Estimates, from a fitted model

Columns: ML-estimated volume per atom [Å³]; ML-estimated Debye temperature [K]; ML-estimated indentation hardness [HV]; ML-estimated thermal conductivity [W/(cm K)]; ML-estimated shear modulus μ [GPa]
As3CIn | 20.2 230 399 0.0400 26.1
ytterbium copper antimonide (YbCuSb) | 22.0 240 354 0.0259 35.7
SiZnAu2S4 | 20.5 220 289 0.0090 21.3
zinc ruthenium oxide (ZnRu2O6) | 10.64 500 843 0.097 71
Sr2Ta6Te2S21 (C2/m, monoclinic) | 22.7 230 275 0.0121 22.4
rubidium iodide (RbI3) | 45.6 91 34.3 0.00457 3.91
magnesium molybdenum telluride (MgMo6Te8) | 24.9 180 286 0.0168 18.9
As2CoH6 | 10.80 290 220 0.0362 14.9
RbAlSbO4F | 14.12 420 590 0.0252 49.6
Cs30Mo6O5Au2 | 56.4 74 63 0.0058 2.99
AgCu2BiP2H2O10 | 11.32 350 459 0.0161 31.8
Ca11Al3C8 | 20.4 410 381 0.0489 33.4
K2SnN4O8Cl2 | 16.94 220 76 0.0124 8.9
calcium rhodium nitride (Ca3RhN) | 21.3 330 426 0.116 33.3
vanadium copper iron oxide (V2Cu3Fe4O14) | 11.52 430 702 0.0336 45.4
ZrSn1.85In0.15 | 22.7 290 385 0.137 54